Calculated results with some random noise added

Formula & Space group & Case & Functional & Remark & Result \\
\hline
monoclinic HfO$_{2}$ & - & interstitial hydrogen neighboring a titanium atom occupying a hafnium lattice site & approximate HSE06 hybrid DFT & - & E$_{b}$ (energy cost of separating the pair) for Fermi level at the host's own trapped hole's level -0.33 eV \\
4H-SiC & P6$_{3}$mc & interstitial carbon neighboring a chlorine atom occupying a carbon lattice site & approximate HSE06 hybrid DFT & Cl_C–C_i(+1) has rearranged away from the named sites & E$_{b}$ (energy cost of separating the pair) for ($\mathrm{Cl_{C}}$–$\mathrm{C_{i}}$)[1+] formed from $\mathrm{Cl_{C}}$[1+] + $\mathrm{C_{i}}$[0] 4.2 eV \\